Values estimated by a neural network for real and hypothetical materials (not first-principles results).

According to ML-r2SCAN, a NiGe contact to diamond(111) has an interfacial energy σ of 3.55 J/m².
At the ML-r2SCAN level, a TaRu contact to InAs(001) shows an interfacial energy σ of 0.53 J/m².
At the ML-r2SCAN level, a Ni3B contact to Ge(001) shows an interfacial energy σ of 0.82 J/m².
At the ML-r2SCAN level, a TaIr3 contact to AlP(110) shows an interfacial energy σ of 1.17 J/m².
According to ML-r2SCAN, a Sc5Si3 contact to Si(001), with Sn segregation has an interfacial energy σ of 0.81 J/m².
According to ML-r2SCAN, CaBi2 on InAs(001) has an interfacial energy σ of -0.30 J/m².
According to ML-r2SCAN, Mo2N on BeTe(110) has an interfacial energy σ of 1.30 J/m².
At the ML-r2SCAN level, an YIr2 contact to diamond(110) shows an interfacial energy σ of 4.46 J/m².